formula & symmetry & theory & shear modulus [GPa] \\
\hline
SrTa2SnSeS4 & Pm, monoclinic & ML-r2SCAN+rVV10 & 32.7 \\